At the ML-r2SCAN+rVV10 level, two-layer Nb2AgSe4 (remark: this method failed a lab check) shows a work of separation W_sep of 0.413 J/m2.

At the ML-r2SCAN meta-GGA level, the (0 1 0) surface of Sc2Ti (Pnma, orthorhombic) shows a vacuum work function of 3.54 eV.

According to an ML model of a dielectric-dependent hybrid + spin-orbit coupling, PbHfO3/SrHfO3 (substrate: SrTiO3(001)) (remark: this method failed a lab check) has a conduction-band edge of SrHfO3 above that of PbHfO3 of 1.94 eV.

According to ML-r2SCAN+U, Co2As2O5(SO3)2 (P2_1/m, monoclinic) (remark: without LO-TO splitting) has a highest Γ-point phonon frequency of 1242 cm⁻¹.

According to ML-r2SCAN meta-GGA, amorphous Al2O3 with a PtSr overlayer (remark: a learned potential made the glass; this method failed a lab check) has an effective work function (EWF) of 3.34 eV.

According to ML-r2SCAN+rVV10, the (1 2 -1) surface of CaZnSnN2 (Cm, monoclinic) has an ionization potential (IP) of 3.90 eV.

At the ML-r2SCAN meta-GGA level, Ba2AcSbO6 (R-3) (remark: without LO-TO splitting) shows a highest Γ-point phonon frequency of 710 cm⁻¹.

According to ML-r2SCAN+rVV10 with HSE06 band edges, Ti3InN(111) on top of BeTe(100) (remark: this method failed a lab check) has a Φ_Bn of 1.53 eV.

At the ML-r2SCAN+rVV10 level, the (1 0 0) surface of Ti2Fe4AlSb (P4/mmm, tetragonal) (from the bulk band edges) shows an ionization potential (IP) of 4.53 eV.

At the ML-r2SCAN meta-GGA level, amorphous 71SiO2–29La2O3 (mol%) (remark: a learned potential made the glass) shows a per-atom formation energy of -3.32 eV atom⁻¹.

At the ML-r2SCAN meta-GGA level, the (10-11) surface of Ag3Cr4 (R-3, rhombohedral) shows a vacuum work function of 4.00 eV.

According to ML-r2SCAN+rVV10, Ag(001) on Sc-ended ScB2(0001) (aluminium diboride structure) (remark: this method failed a lab check) has a W_sep of 2.78 J/m2.

According to ML-r2SCAN with HSE06 band edges, W5Si3 on a Si(110) substrate, with segregated Mg (remark: this method failed a lab check) has a Φ_Bn of 0.43 eV.

According to ML-r2SCAN meta-GGA, Ba2AlRu4Pt6Rh (Immm, orthorhombic) has an E_form of -0.38 eV atom⁻¹.

According to ML-DFT (PBEsol), YMgRh4 (I-4m2, tetragonal) has an electron-phonon resistivity at 300 K of 35.9 micro-ohm cm.

At the ML-HSE06 hybrid DFT level, amorphous Si0.71La0.16Mg0.13O0.914N0.584 (remark: a learned potential made the glass) shows a predicted bandgap with tail states of 4.34 eV.

At the ML-r2SCAN+rVV10 level, Sr9Te6Pb3Se2SO3 (Cmm2, orthorhombic) shows a predicted energy gap of 1.49 eV.

At the ML-r2SCAN+rVV10 level, Ba5Sb5As2 (C2/m) shows an E_form of -1.01 eV atom⁻¹.

At the ML-r2SCAN+rVV10 level, amorphous As23Si23Te54 (remark: a learned potential made the glass) shows an energy of formation ΔE_f of 0.06 eV atom⁻¹.

According to ML-r2SCANh, Ba3ZrO5 (Pnma) has a static dielectric constant of 24.3.

According to ML-r2SCAN meta-GGA, the (211) surface of VRh3B (Pm-3m) has an E_surf of 1.99 J/m2.

According to ML-r2SCAN+U+rVV10, CdMn2WO6 (R3) has a G of 46.5 GPa.

According to ML-r2SCAN+rVV10, TlGaSe2 (thallium gallium diselenide) (I-4m2, tetragonal) has an effective mass of electrons of 0.29 m_e.

At the ML-r2SCAN+rVV10 level, amorphous 77.7HfO2–18.7SiO2–3.6P2O5 (mol%) (remark: a learned potential made the glass) shows an energy of formation ΔE_f of -3.48 eV atom⁻¹.